Estimates, from a fitted model

ML-estimated thermal conductivity [W/(m K)]:
rhombohedral Te4MnSn2 (R-3m) | 0.9
LaN0.93P0.07 | 3.3
Er4Ga2S9 | 1.9
NbAsSe5 | 1.3
tetragonal Mg2AgGaS3.68O0.32 (I-42m) | 1.3
CoTa3Se6 | 2.2
Sm2Tm2Lu2Si6O21 | 3.3
TmBr3 | 1.3
BaEr2Ge3O10 | 1.9
Ba6Ca2SnO10 | 1.2
Re0.61W0.39C | 37
Nd1.98O3Sm0.02 | 2.8
Re9Ge3As23 | 5.7
rhombohedral CsCeTe2 (R-3m) | 0.9
Ba3Bi4S9 | 0.69
Dy2Co12P7 | 3.6